Estimates for ideal, clean interfaces

At the ML-estimated r²SCAN+rVV10 level, a tetragonal NbP(001)/cubic Mo3Ge(100) junction shows a work of separation of 4.87 J/m².
According to ML-estimated r²SCAN+rVV10, a rhombohedral perovskite LaCuO3(01-12)/tetragonal BaTiO3(110) junction (remark: this method failed a lab check: work of separation) has a work of separation of 1.92 J/m².